About these data: all values are estimated by a machine-learned model of the named method and are neither calculated nor measured. Some random noise has been added.

The value we adopt for the ML-hybrid DFT (HSE06) binding energy (positive if they attract) (between neutral defects) of the complex formed by a substitutional Au impurity and a substitutional As impurity in Ge is 0.84 eV.
The dopant segregation energy (positive if the dopant prefers the semiconductor interior to every interface site) obtained with ML-DFT (r2SCAN) for a single gold interstitial sitting between the Mg (hcp) film and the Si (111) surface (remark: an idealized interface) is -3.3 eV.
Checked the ML-DFT (r2SCAN) interface segregation energy (referenced to the dopant inside the semiconductor, negative if the best interface site attracts it) for the Er/Si (100) interface with interstitial aluminum (remark: an idealized interface) and got -3.8 eV.
What does ML-hybrid DFT (HSE06) give for the binding energy (positive if they attract) (between neutral defects) of Ba on Ce's site next to N on O's site in ceria (CeO2) (Fm-3m)? about 0.8 eV.
For the Zn (0001)/AlF3 (11-20) (rhombohedral trifluoride structure) junction incorporating 4.3e14 phosphorus atoms per square centimetre (remark: this method failed a lab check: a work of adhesion's change between two substrates), the relaxed film-substrate work of separation expected from ML-r2SCAN+rVV10 is 0.2 J/m^2.
For reference, the ML-hybrid DFT (HSE06) stepwise interstitial binding energy for the defect in Si made by adding one iron atom in an interstitial position to the vacancy-dopant cluster Be4V (remark: all defects neutral) is about 2.0 eV.
